CsDyBeSe3 (Cmcm)
functional: ML-r2SCAN+rVV10
remark: without LO-TO splitting
highest phonon wavenumber at q = 0 (without LO–TO splitting): 508 cm⁻¹

LaC2 on O-terminated diamond(110)
functional: ML-r2SCAN meta-GGA
interfacial energy per unit area (γ_int): -1.83 J/m^2

amorphous Si0.93Mg0.07OxNy (N/(N+O) = 0.1)
functional: ML-r2SCAN+rVV10
remark: a learned potential made the glass
ρ: 2.37 g/cm^3

(10-12)-oriented Lu4Sb6Te11Se9 surface (P3)
functional: ML-r2SCAN+D4
surface energy per unit area: 0.30 J/m^2